# Approximate values from a learned model for materials that may not exist (not simulated directly)

1. Ca9La6Ga2Si3O27 (space group P21/c): ML-r²SCAN effective mass (holes) 7.0 m0
2. C8H3Cl3N2O2 (space group P-1): ML-r2SCAN+rVV10 effective mass (holes) 5.4 m0
3. RbZn(CO3)(OH) (space group P312): ML-r²SCAN effective mass (holes) 6.3 m0
4. NiSi2O5 (space group C2/c): ML-r²SCAN effective mass (holes) 8.4 m0
5. Rb3Hg2SnCl9 (space group C2/m): ML-r2SCAN+U+rVV10 effective mass (holes) 0.82 m0
6. EuGaSi5O2N7 (space group P1): ML-r²SCAN effective mass (holes) 47 m0
7. Al2TaSbO8 (space group Cmmm): ML-r²SCAN effective mass (holes) 1.65 m0
8. Rb3TiMnCl8 (space group P21/c): ML-r2SCAN+U+rVV10 effective mass (holes) 11.6 m0
9. LaBiF6 (space group Fm-3m): ML-r²SCAN effective mass (holes) 1.19 m0
10. ordered Hg0.5Zn0.5O (space group R-3m): ML-r2SCAN+U effective mass (holes) 1.29 m0
11. Hg2ZnHfSe5 (space group Cmc21): ML-r2SCAN+rVV10 effective mass (holes) 0.66 m0
12. Sr2BiNbO6 (space group P4mm): ML-r²SCAN effective mass (holes) 0.60 m0
13. C8H10Ge2O2 (space group P21): ML-r2SCAN+rVV10 effective mass (holes) 4.3 m0
14. GaSiCl (space group P4/n): ML-r2SCAN+rVV10 effective mass (holes) 0.48 m0
15. ordered LiI0.25Cl0.75 (space group Pmn21): ML-r²SCAN effective mass (holes) 2.88 m0
16. Cs2TlCa2Br7 (space group I4/mmm): ML-r2SCAN+rVV10 effective mass (holes) 3.3 m0
17. Ba2CaIn2O6 (space group I4/mmm): ML-r²SCAN effective mass (holes) 0.96 m0
18. LaGaSe2 (space group Pmc21): ML-r2SCAN+rVV10 effective mass (holes) 0.44 m0
19. K2LaZr5O11P (space group P21/m): an ML model of a calculation of effective masses (r2SCAN on HSE06's structure, without spin-orbit coupling) direction-averaged hole mass 3.6 m0
20. Na4Ga3Si3O12F (space group P-43n): ML-r²SCAN effective mass (holes) 20.6 m0
21. monoclinic Sr2MnMoO6: ML-r2SCAN+U effective mass (holes) 3.6 m0
22. Sr3Ti3As4P2O24 (space group P1): ML-r²SCAN effective mass (holes) 10.2 m0
23. Np2Zn(SO4)2(TeO3)2 (space group P-1): ML-r²SCAN effective mass (holes) 33 m0
24. FrCaH3 (space group Pm-3m): ML-r²SCAN effective mass (holes) 1.06 m0